Estimates, from a fitted model

For each compound: ML-estimated forbidden gap [electron-volts]; ML-estimated Debye temperature θ_D [kelvin]; ML-estimated formation enthalpy per atom [eV/atom]; ML-estimated bulk modulus [gigapascals]; ML-estimated low-frequency dielectric constant
SrZrO2 (P4/nmm, no. 129) = 1.00 450 -2.97 135 14.9
Ga2Mn0.54Se4Zn0.46 (I-42m, no. 121) = 2.41 240 -0.80 47.8 10.2
Y0.6VBi0.4O4 = 2.68 380 -2.66 122 22.2
LuTlTe2 = 0.98 150 -1.09 34.1 21.9
TlP2O6 = 5.04 290 -2.12 41.3 8.8
Ba3AlBrO4 = 5.00 280 -3.13 68 14.3
CeOAsSe2 = 0.83 230 -1.74 60 29.0
ordered Ba0.5Sr0.5Te = 3.28 190 -1.99 33.9 10.3
Mn0.74Co0.26Sb2O4 = 2.43 260 -1.59 48.6 10.9
Sr1.9Ca0.1B5HO10 (P2_1/c, no. 14) = 6.47 450 -2.79 60 6.9
In0.99Ga0.01Sb0.99P0.01 = 0.20 210 -0.15 47.3 17.0
K3Sb0.96P0.04 (P6_3/mmc, no. 194) = 1.07 180 -0.48 13.6 9.7
CaCdHfSe4 = 1.86 200 -1.46 52 15.6
FeAsSe0.25S0.75 = 0.21 550 -0.44 123 29.2
Sb0.6Bi0.4SeI = 1.45 130 -0.31 22.5 49.5
EuScNiS3 = 1.04 310 -1.82 69 19.5